Approximate values from a learned model for possibly hypothetical materials (not simulated directly):

ML-r²SCAN+rVV10 predicts that neutral V_Cd in BiCdS4Si (space group P4/nnc, #126) (Cd-rich) has a defect formation energy of 2.8 eV.
ML-r2SCAN predicts that Al3Ca2F10O4V (space group Pmmm, #47) has a bulk modulus of 102 GPa.
ML-r²SCAN+rVV10 with HSE06 band edges predicts that V_Ba in BaGeLi2Te4 (space group I-42m, #121) (in the growth regime where the defect forms most readily) (remark: further charges may be stable) has a formation energy with Fermi level in mid gap of 1.5 eV.
ML-r2SCAN predicts that intermetallic Yb4Ag3Sn2 (space group C2/m, #12) has a plasma frequency of 2.2 eV.